A fitted model's guesses for real and hypothetical materials (not calculations)

1. Bi4MnTeS6 (C2/m): ML-r2SCAN+rVV10 shifted to the HSE06 gap static refractive index n(0) 3.8
2. NiPS3 (C2/m): ML-r2SCAN+rVV10 shifted to the HSE06 gap static refractive index n(0) 2.6
3. C38H20N4O2 (P1): ML-r2SCAN+rVV10 shifted to the HSE06 gap static refractive index n(0) 2.1
4. AgI2F (C222_1): ML-r2SCAN shifted to the HSE06 gap static refractive index n(0) 2.5